Ca5Ga4Pt (P4/mmm) by ML-DFT (r2SCAN) => B0 46.3 GPa
Na3Sr2RuO6 (C2/m) by ML-DFT (r2SCAN) => formation energy per atom -2.03 eV per atom
K4Mg6Te9Mo3O32 (R3) by ML-DFT (r2SCAN) => hole effective mass 20.0 m₀
K3NdV2O8 (P21/m) by ML-DFT (r2SCAN) => electron effective mass m* 4.7 m₀
YIr/InAs (110) Schottky junction by ML-r2SCAN with HSE06 band edges (remark: this method failed a lab check) => n-type SBH -0.58 eV
glassy B-Hf-O-N (cation ratio B:Hf = 59:41, N/(N+O) = 0.5) by ML-DFT (r2SCAN) (remark: a learned potential made the glass) => dielectric constant κ (static) 12.5
Mg6Pt5Ge (Cmmm) by ML-DFT (r2SCAN) => plasma frequency ωp 5.85 eV
Co3B/Ge (111) Schottky junction by ML-r2SCAN with HSE06 band edges (remark: this method failed a lab check) => n-type SBH 0.60 eV